Estimated by a model fitted to DFT

- spinel ZnCr2O4(100) with a cubic Yb(100) overlayer: estimated r²SCAN+rVV10 (remark: this method failed a lab check: work of separation) W_sep 3.1 J m-2
- W(110)/NiGe(210) interface: estimated r²SCAN+rVV10 (remark: this method has passed no lab check, and failed one on pairs that react) W_sep 3.6 J m-2
- Pt(111)/Pd2Si(11−21) interface: estimated r²SCAN+rVV10 (remark: this method has passed no lab check, and failed one on pairs that react) W_sep 3.9 J m-2
- tetragonal YB4(110) with a cubic CoGa(110) overlayer: estimated r²SCAN+rVV10 W_sep 3.3 J m-2
- orthorhombic Bi2TeO6(110) with a tetragonal Ba2CaWO6(110) overlayer: estimated r²SCAN+rVV10 W_sep 1.4 J m-2
- cubic MgS(100) with a tetragonal Mo2B(001) overlayer: estimated r²SCAN+rVV10 (remark: this method failed a lab check: work of separation) W_sep 2 J m-2
- cubic LaN(100) with a trigonal HfSe2(0001) overlayer: estimated r²SCAN+rVV10 W_sep 0.7 J m-2
- orthorhombic Na2PtO2(011) with a hexagonal Mg(0001) overlayer: estimated r²SCAN+rVV10 (remark: this method failed a lab check: work of separation) W_sep 0.9 J m-2
- tetragonal BaTiO3(100) with a hexagonal PtSn(10-11) overlayer: estimated r²SCAN+rVV10 (remark: this method failed a lab check: work of separation) W_sep 1.2 J m-2
- orthorhombic Ir2Si(100) with a tetragonal Nb5Se4(110) overlayer: estimated r²SCAN+rVV10 W_sep 2.6 J m-2
- tetragonal SrNb4O6(001) with a cubic ScSe(100) overlayer: estimated r²SCAN+rVV10 W_sep 1.1 J m-2
- spinel MgIn2S4(100) with a cubic RbBr(100) overlayer: estimated r²SCAN+rVV10 W_sep 0.2 J m-2
- P63/mmc AuSn(10-11) on P-1 HfZrO4(110) [baddeleyite (110)]: estimated r²SCAN+rVV10 (remark: this method failed a lab check: work of separation) W_sep 0.9 J m-2
- P63/mmc TiSe(10-10) on Fd-3m Ge(111): estimated r²SCAN+rVV10 (remark: this method failed a lab check: work of separation) W_sep 1.2 J m-2
- half-Heusler DyNiSb(110) with a B27-TiB(001) overlayer: estimated r²SCAN+rVV10 (remark: this method failed a lab check: work of separation) W_sep 2.9 J m-2
- perovskite GdScO3(100) with a cubic InSb(110) overlayer: estimated r²SCAN+rVV10 W_sep 0.6 J m-2
- orthorhombic FeB(001) with a rhombohedral Pd20Te7(11-20) overlayer: estimated r²SCAN+rVV10 W_sep 2.6 J m-2
- tetragonal YB4(100) with a hcp Os(10-10) overlayer: estimated r²SCAN+rVV10 W_sep 3.3 J m-2
- I4/mmm Ca4P2O(001) on Pna21 CdP2(010): estimated r²SCAN+rVV10 W_sep 0.9 J m-2
- antifluorite Mg2Si(111) with a hexagonal NbB2(10-11) overlayer: estimated r²SCAN+rVV10 (remark: this method failed a lab check: work of separation) W_sep 1.3 J m-2
- cubic SiGe(110) with a cubic HoTl(110) overlayer: estimated r²SCAN+rVV10 (remark: this method failed a lab check: work of separation) W_sep 2.4 J m-2
- ilmenite-type CaSnO3(01-12) with a pyrite-type CuS2(100) overlayer: estimated r²SCAN+rVV10 (remark: this method failed a lab check: work of separation) W_sep 0.7 J m-2
- tetragonal Hf3Te2(001) with a cubic LaZn(110) overlayer: estimated r²SCAN+rVV10 W_sep 1.1 J m-2
- P63/mmc Ru(10-10) on P4/mmm CuAu(101): estimated r²SCAN+rVV10 W_sep 3.7 J m-2
- scheelite-type ZrGeO4(112) with an antiperovskite Na3OCl(110) overlayer: estimated r²SCAN+rVV10 W_sep 0.8 J m-2
- tetragonal PbTiO3(100) with a tetragonal MgF2(100) overlayer: estimated r²SCAN+rVV10 W_sep 0.7 J m-2
- cubic ZrO2(111) with a PbFCl-type BaHBr(001) overlayer: estimated r²SCAN+rVV10 W_sep 0.3 J m-2
- Pm-3m ScPt(110) on F-43m BAs(110): estimated r²SCAN+rVV10 (remark: this method failed a lab check: work of separation) W_sep 2.2 J m-2
- rhombohedral BaGeF6(11-20) with a trigonal CaMg2Sb2(0001) overlayer: estimated r²SCAN+rVV10 W_sep 0.5 J m-2
- bcc Li(110) with a rhombohedral Ni3C(11-23) overlayer: estimated r²SCAN+rVV10 W_sep 2.5 J m-2
- rhombohedral Ba2PCl(01-12) with a trigonal SrMg2N2(0001) overlayer: estimated r²SCAN+rVV10 W_sep 0.4 J m-2
- trigonal TiTe2(0001) with a hexagonal Cr2AlC(0001) overlayer: estimated r²SCAN+rVV10 W_sep 2.1 J m-2